Estimates only: a machine-learned model predicted what each named method would give, and no value below is a calculation or measurement. Some random noise has been added.

The estimated r2SCAN+rVV10 impurity-modified work of separation for the Ru(0001)-on-CdF2(111) (fluorite structure) interface carrying Cl at 3.4 atoms per nm² (remark: this method failed a lab check: a work of adhesion's change between two substrates) is 0.58 J/m².
With estimated r2SCAN, the work of separation for Ru(0001)/fluorite-type CaF2(111) with 10.1 Cr atoms per square nanometre between film and substrate (remark: not checked against measurements) is 0.8 J/m2.
For Au(111) on RuO2(110) (rutile structure) with 5.1e14 F atoms per square centimetre where the two meet (remark: this method has passed no lab check, and failed one on pairs that react), the estimated r2SCAN+rVV10 relaxed interfacial work of separation is 1.33 J/m².
In the case of the Au(111)/C49-type TiSi2(001) interface after the addition of Cl impurities at 8.4e14 cm⁻² (remark: this method has passed no lab check, and failed one on pairs that react), the work of separation (relaxed separated slabs minus the joined interface, per unit area, with the impurity on its preferred side) from estimated r2SCAN+rVV10 is about 0.29 J/m2.
Q: What is the estimated r2SCAN work of separation for the Cu(111)/Nb-ended aluminium diboride-type NbB2(0001) stack with an amount of B equivalent to 1/4 ML between the layers (remark: not checked against measurements)? A: 4.0 J/m2.
The value we adopt for the estimated r2SCAN interfacial work of separation of the interface between Pd(001) and C-ended WC(0001) (tungsten carbide structure) containing an amount of C equivalent to 0.83 ML (remark: not checked against measurements) is about 3.5 J/m².
With estimated r2SCAN, the relaxed work of separation (cost per unit area of detaching the film, with the impurity on the more favourable face) for a layer of W(110) on a substrate of Si-ended CoSi(111) (FeSi structure) with C at a dose of 1.2e15 cm^-2 sandwiched between them (remark: not checked against measurements) is 2.9 J/m2.
Based on estimated r2SCAN, the relaxed separation work for N-ended ε-TaN-type TaN(11-21) coated with Na(110), with 3.8 P atoms per square nanometre at the boundary (remark: not checked against measurements) is estimated at 1.34 J/m².
With estimated r2SCAN, the work of separation for Ir(111) on Si3N4(0001) (α-silicon nitride structure) with an amount of C equivalent to 1/3 ML trapped beneath the film (remark: not checked against measurements) is 2.1 J/m2.
When Al3Sc(111)/rutile-type MgF2(110) with Mn impurities at 9.3e14 cm⁻² between film and substrate (remark: this method failed a lab check: a work of adhesion's change between two substrates) is treated with estimated r2SCAN+rVV10, the work of separation after relaxation is 0.8 J/m².
